ML estimates (not calculations):

ML-r²SCAN run on Cd3(GaO3)2 (P1) finished: electron effective mass m* = 0.224 m_e
ML-r2SCAN+rVV10 run on ordered In0.2Al0.8As (C222_1) finished: formation energy from the elements = -0.54 eV per atom
ML-r²SCAN run on Cu3Zn2Ge2 (Immm), (211) face finished: electron work function = 4.53 eV
ML-r2SCAN+rVV10 run on a-(ZrO2)0.895(La2O3)0.105 (remark: a learned potential made the glass) finished: Young's modulus (Y) = 125 GPa
ML-r²SCAN run on InSb3Se6 (P21/m) finished: modulus of rigidity = 8.8 GPa
ML-r2SCAN+rVV10 run on cubic Bi12SiO20 (100) with a cubic Rb2Se (111) overlayer (remark: this method failed a lab check) finished: work of separation W_sep = 0.60 J/m²
ML-r2SCAN+rVV10 with HSE06 band edges run on orthorhombic Ag3Sn (100)/tetragonal ZrO2 (001) contact (remark: this method failed a lab check) finished: n-type barrier height = 1.17 eV
ML-r²SCAN run on crystalline W3AlC4 on amorphous HfO2 (remark: a learned potential made the glass; this method failed a lab check) finished: effective metal work function = 4.12 eV
ML-r²SCAN run on La11Hf2Mg3Rh14 (I4) finished: formation energy from the elements = -0.73 eV per atom
ML-G0W0 with spin-orbit coupling run on ordered Hg0.25Cd0.5Mg0.25Te (I-42m) finished: predicted E_g = 1.60 eV
ML-r2SCAN+rVV10 with HSE06 band edges run on CuZn (110)–Si-terminated La2SiO5 (010) interface finished: n-type barrier height = 2.31 eV
ML-r²SCAN run on Mg2Zr2N3 (R-3m), (0001) face finished: electron work function = 4.14 eV
ML-r2SCAN+rVV10 with HSE06 band edges run on P63/mmc LaSeF(10-10) on P4mm BaTiO3(110) finished: hole barrier from LaSeF into BaTiO3 = 1.82 eV
ML-r2SCAN+D3 run on amorphous As42Si8Te50 (remark: a learned potential made the glass) finished: per-atom formation energy = 0.10 eV per atom
ML-r2SCAN+rVV10 run on a-Ga18S82 (remark: a learned potential made the glass) finished: energy of formation ΔE_f = -0.20 eV per atom
ML-r2SCAN+rVV10 with HSE06 band edges run on 1L-HfS2 on a Nb (110) electrode (remark: this method failed a lab check) finished: n-type barrier height = 0.44 eV